# Neural-network predictions

compound	method	remark	E-modulus [GPa]
amorphous As34Hf17Sb24Se25	ML-r2SCAN+rVV10	a learned potential made the glass	39.4
amorphous cobalt-iron-indium-zirconium (38 at.% Co, 36 at.% Fe, 16 at.% In and 10 at.% Zr)	ML-r2SCAN meta-GGA	a learned potential made the glass; the modulus is about 15% above a fully relaxed glass's	110
amorphous gallium-tellurium-selenium-sulfur (25 at.% Ga, 12 at.% Te, 42 at.% Se and 21 at.% S)	ML-r2SCAN+rVV10	a learned potential made the glass	24.6
amorphous La-Li-O (cation ratio La:Li = 74:26)	ML-r2SCAN+rVV10	a learned potential made the glass	74
amorphous antimony-tellurium-selenium (21 at.% Sb, 8 at.% Te and 71 at.% Se)	ML-r2SCAN+rVV10	a learned potential made the glass	17.3
amorphous Si46Al26Na19Y9 oxynitride with 22% N	ML-r2SCAN+rVV10	a learned potential made the glass	101
amorphous Si-Ge-Y-B-O (cation ratio Si:Ge:Y:B = 56:17:17:10)	ML-r2SCAN+rVV10	a learned potential made the glass	64
amorphous Zn-Sn-Zr-O (cation ratio Zn:Sn:Zr = 63:19:18)	ML-r2SCAN+rVV10	a learned potential made the glass	111
amorphous Nb-Si-Ba-O (cation ratio Nb:Si:Ba = 58:34:8)	ML-r2SCAN+rVV10	a learned potential made the glass	59
amorphous Ba45Si40W15 oxide	ML-r2SCAN+rVV10	a learned potential made the glass	45.5
amorphous Si75Zn25 oxynitride with 28% N	ML-r2SCAN+rVV10	a learned potential made the glass	104
amorphous P61Hf25N8B6	ML-r2SCAN meta-GGA	a learned potential made the glass; the modulus is about 15% above a fully relaxed glass's	96
amorphous zirconium-selenium-sulfur (17 at.% Zr, 61 at.% Se and 22 at.% S)	ML-r2SCAN+rVV10	a learned potential made the glass	21.0
amorphous zirconium-phosphorus-carbon-hydrogen (7 at.% Zr, 23 at.% P, 55 at.% C and 15 at.% H, density 1.980 g/cm³)	ML-r2SCAN+rVV10	a learned potential made the glass	123
amorphous Al93Pb7 oxide	ML-r2SCAN+rVV10	a learned potential made the glass	142
amorphous Hf-Y-Si-O (cation ratio Hf:Y:Si = 53:38:9)	ML-r2SCAN+rVV10	a learned potential made the glass	128
amorphous barium-germanium-antimony-selenium (11 at.% Ba, 27 at.% Ge, 7 at.% Sb and 55 at.% Se)	ML-r2SCAN+rVV10	a learned potential made the glass	22.2
amorphous In-Zn-Ga-Sn-O (cation ratio In:Zn:Ga:Sn = 34:34:19:13)	ML-r2SCAN+rVV10	a learned potential made the glass	107
amorphous barium-tellurium-selenium (28 at.% Ba, 43 at.% Te and 29 at.% Se)	ML-r2SCAN+rVV10	a learned potential made the glass	24.6
amorphous Y54La34Zr12 oxide	ML-r2SCAN+rVV10	a learned potential made the glass	100
amorphous K-Mg-O (cation ratio K:Mg = 65:35)	ML-r2SCAN+rVV10	a learned potential made the glass	38.5
amorphous Si80Mg20 oxynitride with 43% N	ML-r2SCAN+rVV10	a learned potential made the glass	145
amorphous Hf-Ge-W-O (cation ratio Hf:Ge:W = 55:38:7)	ML-r2SCAN+rVV10	a learned potential made the glass	95
amorphous Zn-Sn-Ga-In-O (cation ratio Zn:Sn:Ga:In = 46:26:16:12)	ML-r2SCAN+rVV10	a learned potential made the glass	110